ML estimates:

Calculations on B1 La10 S20 Sb1 (P2_1/c) with ML-DFT (r2SCAN) yield a bulk modulus of 59 GPa.
Calculations on Au1 In1 Ti1 (P6_3/mmc) with ML-DFT (r2SCAN) yield a bulk modulus of 116 GPa.
Calculations on LaPdPtSi2 (C2/c) with ML-DFT (r2SCAN) yield a bulk modulus of 139 GPa.
With ML-DFT (r2SCAN), we obtain for Bi3 Ir1 Sn2 (P-3m1) a bulk modulus of 63 GPa.